formula & method & interface energy [J m-2] \\
\hline
TiIr–AlSb(110) interface & ML-r²SCAN & 0.6 \\